{"compound": "Sr3Nd2Ga12O24", "space_group": "P312", "method": "ML-r2SCAN", "formation energy [eV per atom]": -2.50}